Rough figures, taken from calculations and perturbed at random

[approximate HSE06] monoclinic HfO2 in P21/c, vacant oxygen site: position of the +2/+1 level above the VBM = 3.54 eV